{"compound": "face-centered cubic palladium", "system": "dilute Al dopant", "method": "ML-r2SCAN", "impurity solution energy relative to its pure element [eV]": -2.68}
{"compound": "Ga", "space_group": "Fm-3m", "system": "dilute Ti solute", "method": "ML-r2SCAN", "impurity solution energy relative to its pure element [eV]": -1.07}
{"compound": "bcc chromium", "system": "dilute Ru dopant", "method": "ML-r2SCAN", "impurity solution energy relative to its pure element [eV]": 0.41}
{"compound": "manganese", "space_group": "No. 194", "system": "dilute Sr dopant", "method": "ML-r2SCAN", "impurity solution energy relative to its pure element [eV]": 2.95}
{"compound": "iron", "space_group": "No. 223", "system": "dilute Zr dopant", "method": "ML-r2SCAN", "impurity solution energy relative to its pure element [eV]": 0.63}
{"compound": "hafnium", "space_group": "No. 194", "system": "dilute Sb dopant", "method": "ML-r2SCAN", "impurity solution energy relative to its pure element [eV]": -0.86}
{"compound": "carbon", "space_group": "No. 194", "system": "dilute substitutional N", "method": "ML-r2SCAN+rVV10", "impurity solution energy relative to its pure element [eV]": 1.02}
{"compound": "tellurium", "space_group": "No. 166", "system": "dilute Ti dopant", "method": "ML-r2SCAN+rVV10", "impurity solution energy relative to its pure element [eV]": -1.55}